Surrogate-model predictions

surrogate HSE06 predicts that a complex of an extra Mn atom between lattice sites and a single C interstitial at nearest-neighbour separation in α-Al2O3 has a complex binding energy for total charge -3 of 0.83 eV.

ML-predicted HSE06 predicts that a complex of an O_Si substitution and Pd replacing a C atom in 4H-SiC (remark: shallow levels aren't counted) has a +1/0 level relative to the VBM of 1.24 eV.

ML-predicted HSE06 gives Sn on Hf's site next to interstitial Hf in monoclinic HfO2 a pair binding energy for a Fermi level at the host's own trapped hole's level of 0.26 eV.

ML-estimated HSE06 gives interstitial Cl and substitutional Zn on the Ga site on neighbouring sites in wurtzite GaN (P63mc) a binding energy for all-neutral constituents of 3.15 eV.

surrogate HSE06 gives Ag on Si's site next to Ge on Si's site in diamond cubic Si (Fd-3m) a binding energy in the neutral charge state of 0.11 eV.

surrogate HSE06 gives a complex of hafnium on the silicon site and a nitrogen vacancy in beta-Si3N4 (P63/m) (remark: shallow levels aren't counted) a -2/-3 level relative to the VBM of 5.2 eV.

ML-HSE06 predicts that a F interstitial beside Ag substituting for Zn in wurtzite ZnO has a binding energy in the neutral charge state of 0.75 eV.

ML-HSE06 predicts that the Y-on-Zr substitution next to Cd substituting for Hf in Hf0.5Zr0.5O2 in hafnia's polar orthorhombic form, with Hf and Zr in alternate (001) planes has a binding energy (positive if they attract) (Fermi level at the host's own trapped hole's level) of 0.57 eV.

ML-predicted HSE06 predicts that a lithium atom at an interstitial site beside oxygen at a sulfur site in bulk 2H-MoS2 has a fixed-charge binding energy (q = +1) of 0.09 eV.

estimated HSE06 predicts that the Na_Ga-N_i complex in β-Ga2O3 (remark: shallow levels aren't counted) has a -1/-2 level relative to the VBM of 3.46 eV.

ML-r2SCAN predicts that the N interstitial [+1] in YF3 (orthorhombic) has a migration barrier of 0.87 eV.

estimated HSE06 gives an extra Ni atom between lattice sites next to the N_i defect in wurtzite AlN (P63mc) a binding energy (attraction positive) for N_i(-3) + Ni_i(0) → N_i–Ni_i(-3) of 1.09 eV.